Rough figures, taken from calculations and perturbed at random

approximate HSE06 run on wurtzite GaN (P63mc), B on Ga's site next to Sn on Ga's site finished: pairing energy (positive = bound) for Fermi energy at the valence band edge = 0.19 eV
approximate HSE06 run on zinc-blende Si0.5Ge0.5, As(Si)-H(i) associate, an ordered alloy (remark: As_Si–H_i(0) can rearrange into a lower defect; As_Si–H_i can rearrange into a lower defect) finished: pairing energy (positive = bound) for Fermi energy at the conduction band edge = 0.01 eV
approximate HSE06 run on GaP, S(P)-Te(P) associate finished: pairing energy (positive = bound) for (S(P)-Te(P))²⁺ from S(P)⁺ + Te(P)⁺ = -0.47 eV
approximate HSE06 run on anatase TiO2, F(O)-v(O) associate finished: pairing energy (positive = bound) for (F(O)-v(O))³⁺ from F(O)⁺ + v(O)²⁺ = -0.31 eV
approximate HSE06 run on diamond cubic Si (Fd-3m), C on Si's site next to interstitial Cl (remark: the host may rearrange around C_Si–Cl_i(0)) finished: pairing energy (positive = bound) for (C(Si)-Cl(i))⁰ from C(Si)⁰ + Cl(i)⁰ = 0.47 eV
approximate HSE06 run on wurtzite AlN (P63mc), Be on Al's site next to C on N's site (remark: Be_Al–C_N(+4) may not be converged; C_N(+4) may not be converged) finished: pairing energy (positive = bound) for (Be(Al)-C(N))⁴⁺ from Be(Al)⁰ + C(N)⁴⁺ = 3.53 eV
approximate HSE06 run on corundum (Al2O3), Ge(Al)-Hf(Al) associate finished: pairing energy (positive = bound) for (Ge(Al)-Hf(Al))²⁺ from Ge(Al)⁺ + Hf(Al)⁺ = -0.59 eV
approximate HSE06 run on MgO, N(O)-Na(Mg) associate finished: pairing energy (positive = bound) for (N(O)-Na(Mg))⁰ from N(O)⁺ + Na(Mg)⁻ = 0.71 eV
approximate HSE06 run on InGaZnO4 (No. 10), Li(Zn)-Mg(Zn) associate, an ordered alloy finished: pairing energy (positive = bound) for (Li(Zn)-Mg(Zn))⁺ from Li(Zn)⁺ + Mg(Zn)⁰ = 0.2 eV
approximate HSE06 run on ordered Hf0.5Zr0.5O2 (No. 7), F(O)-v(Hf) associate, an ordered alloy (remark: F_O–v_Hf(+1) can rearrange into a lower defect; the host may rearrange around F_O–v_Hf(+1); F_O–v_Hf can rearrange into a lower defect; v_Hf(0) can rearrange into a lower defect; the host may rearrange around v_Hf(0); v_Hf can rearrange into a lower defect) finished: pairing energy (positive = bound) for (F(O)-v(Hf))⁺ from F(O)⁺ + v(Hf)⁰ = 0.7 eV
approximate HSE06 run on monoclinic ZrO2 (No. 14), Mg(Zr)-Sc(Zr) associate (remark: the host may rearrange around Mg_Zr–Sc_Zr(0); the host may rearrange around Mg_Zr(+1)) finished: pairing energy (positive = bound) for (Mg(Zr)-Sc(Zr))⁰ from Mg(Zr)⁺ + Sc(Zr)⁻ = 0.87 eV
approximate HSE06 run on monoclinic HfO2 (No. 14), C(O)-Nb(Hf) associate (remark: C_O–Nb_Hf(+5) may not be converged) finished: pairing energy (positive = bound) for (C(O)-Nb(Hf))⁵⁺ from C(O)⁴⁺ + Nb(Hf)⁺ = -0.65 eV
approximate HSE06 run on AlAs, Si(Al)-Te(As) associate finished: pairing energy (positive = bound) for Fermi energy at the valence band edge = -0.58 eV
approximate HSE06 run on hexagonal La2O3, N(O)-N(O) associate (remark: a level of N_O–N_O may be missing) finished: pairing energy (positive = bound) for (N(O)-N(O))²⁻ from N(O)⁻ + N(O)⁻ = 0.13 eV
approximate HSE06 run on GaSb, Be(Ga)-Zn(Ga) associate finished: pairing energy (positive = bound) for Fermi energy at mid-gap = -0.47 eV
approximate HSE06 run on InP, Si(In)-Si(In) associate finished: pairing energy (positive = bound) for Fermi energy at the conduction band edge = -0.27 eV
approximate HSE06 run on GaAs, Si(Ga)-H(i) associate finished: pairing energy (positive = bound) for Fermi energy at mid-gap = 0.73 eV
approximate HSE06 run on rhombohedral LaAlO3, Hf(Al)-v(O) associate finished: pairing energy (positive = bound) for (Hf(Al)-v(O))²⁺ from Hf(Al)⁺ + v(O)⁺ = -0.58 eV
approximate HSE06 run on beta-Ga2O3, Fe(Ga)-Li(Ga) associate finished: pairing energy (positive = bound) for (Fe(Ga)-Li(Ga))⁻ from Fe(Ga)⁰ + Li(Ga)⁻ = 0.28 eV
approximate HSE06 run on rutile SnO2 (P42/mnm), N on O's site next to N on O's site finished: pairing energy (positive = bound) for (N(O)-N(O))⁻ from N(O)⁻ + N(O)⁰ = -0.16 eV
approximate HSE06 run on cubic Y2O3, Zr(Y)-v(Y) associate finished: pairing energy (positive = bound) for Fermi energy at the conduction band edge = 0.54 eV
approximate HSE06 run on ZnTe (F-43m), Al on Zn's site next to Al on Zn's site finished: pairing energy (positive = bound) for neutral defects = 0.77 eV
approximate HSE06 run on hexagonal BN, O(N)-O(N) associate finished: pairing energy (positive = bound) for neutral defects = 2.6 eV
approximate HSE06 run on tetragonal GeO2, As(Ge)-v(O) associate finished: pairing energy (positive = bound) for (As(Ge)-v(O))⁺ from As(Ge)⁺ + v(O)⁰ = 1.24 eV
approximate HSE06 run on Ge, As(Ge)-B(Ge) associate finished: pairing energy (positive = bound) for neutral defects = 0.9 eV
approximate HSE06 run on HfSiO4 (No. 141), Si(Hf)-v(O) associate finished: pairing energy (positive = bound) for neutral defects = 0.15 eV
approximate HSE06 run on 2H-MoS2 (P63/mmc), Ti on Mo's site next to a vacancy of S finished: pairing energy (positive = bound) for (Ti(Mo)-v(S))⁻ from Ti(Mo)⁻ + v(S)⁰ = 0.24 eV
approximate HSE06 run on 4H-SiC (No. 186), As(Si)-C(i) associate finished: pairing energy (positive = bound) for neutral defects = 1.56 eV
approximate HSE06 run on cubic diamond (C), Al(C)-Ge(C) associate finished: pairing energy (positive = bound) for (Al(C)-Ge(C))⁰ from Al(C)⁰ + Ge(C)⁰ = -0.8 eV
approximate HSE06 run on α-quartz SiO2 (P3221), Zr on Si's site next to a vacancy of O (remark: Zr_Si–v_O(+2) may not be converged) finished: pairing energy (positive = bound) for (Zr(Si)-v(O))²⁺ from Zr(Si)⁰ + v(O)²⁺ = 1.34 eV
approximate HSE06 run on 2H-WS2 (P63/mmc), Mo on W's site next to interstitial H finished: pairing energy (positive = bound) for (Mo(W)-H(i))⁻ from Mo(W)⁰ + H(i)⁻ = 0.33 eV
approximate HSE06 run on cubic Sc2O3 (Ia-3), N on O's site next to Zr on Sc's site finished: pairing energy (positive = bound) for (N(O)-Zr(Sc))²⁻ from N(O)⁻ + Zr(Sc)⁻ = 0.08 eV